SiOCl2 [P-1] by ML-HSE06 → electronic contribution to the dielectric constant 2.4
La2In2Se3S3O24 [Pc] by ML-HSE06 → electronic contribution to the dielectric constant 2.7
Sr3SbF3 [P21/m] by ML-r2SCAN → electronic contribution to the dielectric constant 4.8
BiTeBr [Pnma] by ML-r2SCAN and r2SCAN+rVV10 → electronic contribution to the dielectric constant 10
Pb2MgWO6 (PMW) [Pnma] by ML-r2SCAN and PBEsol+U → electronic contribution to the dielectric constant 6.1
Ca18GeBi2Te20 [P1] by ML-HSE06 → electronic contribution to the dielectric constant 7.3
LiGaO2 (lithium metagallate) [I41/amd] by ML-r2SCAN → electronic contribution to the dielectric constant 3.7
TiSrF6 [P1] by ML-r2SCAN → clamped-ion permittivity ε∞ computed with the r2SCAN functional 2.3